Machine-learning estimates, not calculations

At the ML-predicted HSE06 level, Zr on Ti's site next to interstitial Cu in rutile TiO2 (remark: shallow levels aren't counted) shows a +1/0 thermodynamic level (from VBM) of 3.17 eV.
According to estimated HSE06, bismuth substituting for silicon paired with a Zn_Si substitution in 4H-SiC (remark: shallow levels aren't counted) has a thermodynamic 0/-1 level above the valence band of 0.64 eV.
At the surrogate HSE06 level, one Ba atom in place of a host W atom and Zn substituting for W side by side in bulk 2H-WS2 (remark: shallow levels aren't counted) shows a transition level above valence band (0/-1) of 0.55 eV.
At the surrogate HSE06 level, a nearest-neighbor pair of a Na atom at an interstitial site and a Cu atom at an interstitial site in diamond cubic Si in Fd-3m (remark: shallow levels aren't counted) shows a ε(+1/0) above the valence band maximum of 0.95 eV.
According to ML-predicted HSE06, C on N's site next to P on N's site in h-BN (remark: shallow levels aren't counted) has a transition level above valence band (0/-1) of 2.55 eV.
According to ML-HSE06, C on O's site next to Mn on Hf's site in o-HfO2 in Pca21 (remark: shallow levels aren't counted) has a ε(+1/0) above the valence band maximum of 3.57 eV.
According to estimated HSE06, a complex of a Mo atom occupying a Ga site and Zn replacing a Ga atom in wurtzite GaN (remark: shallow levels aren't counted) has a transition level above valence band (+2/+1) of 1.24 eV.
According to surrogate HSE06, niobium at a silicon site beside lithium at a silicon site in beta-Si3N4 in P63/m (remark: shallow levels aren't counted) has a ε(-1/-2) − E_V of 1.9 eV.
At the ML-HSE06 level, a complex of a Ti atom occupying a Ga site and interstitial C in zinc-blende GaAs (remark: shallow levels aren't counted) shows an energy of the +1/0 transition above the valence band top of 0.53 eV.
According to ML-predicted HSE06, an O_N substitution next to a C interstitial in wurtzite AlN in P63mc (remark: shallow levels aren't counted) has an energy of the +5/+3 transition above the valence band top of 0 eV.
At the ML-estimated HSE06 level, the Si_Ge-Mn_i complex in germanium (remark: shallow levels aren't counted) shows a +2/+1 thermodynamic level (from VBM) of 0.17 eV.
According to estimated HSE06, F substituting for P paired with a P interstitial in zinc-blende GaP (remark: shallow levels aren't counted) has a position of the +1/0 level above the VBM of 1.24 eV.
According to ML-estimated HSE06, the nearest-neighbour configuration of a single Si atom replacing Al and a single B atom replacing Al in α-Al2O3 (remark: shallow levels aren't counted) has a transition level above valence band (+1/-1) of 6.44 eV.
According to ML-estimated HSE06, Li on Be's site next to P on O's site in wurtzite BeO (remark: shallow levels aren't counted) has a +4/+3 thermodynamic level (from VBM) of 0.53 eV.
According to ML-predicted HSE06, Cd substituting for In paired with a Mg atom occupying an In site in In0.5Ga0.5As, with In and Ga in alternate (001) planes (the real alloy is mostly random) (remark: shallow levels aren't counted) has an energy of the -1/-2 transition above the valence band top of 0.19 eV.
At the ML-estimated HSE06 level, substitutional Sn on the Ga site directly beside an interstitial Ga atom in beta-Ga2O3 in C2/m (remark: shallow levels aren't counted) shows a ε(+4/+2) − E_V of 3.1 eV.